Mg3Tl3SiBr10Cl2 (space group P21/c), (102) surface / ML-r2SCAN+rVV10 / E_vac − E_VBM 6.01 eV
Cu (space group P6₃/mmc, #194), dilute-limit Ta incorporation / ML-r2SCAN / enthalpy of dissolution of the solute from its elemental form 1.39 eV